Values estimated by a neural network for possibly hypothetical materials (not first-principles results):

LiCuTlF₆ (P4₂nm, no. 102) | ML-r2SCAN+U | estimated band gap 2.21 eV
Hf₂Si(101)/Ru₂B₃(101̄2) interface, fit 4 | ML-r2SCAN+rVV10 (remark: this method failed a lab check) | work of separation 4.41 J/m²
Mg₄Al₂H₃Pt₄Rh₂(1 0 1) (Pm, no. 6) | ML-r2SCAN+rVV10 | surface energy 1.56 J/m²
Bi₄Sb₂S₉ (C2/c, no. 15) | ML-r2SCAN+rVV10 | electron effective mass 0.46 electron masses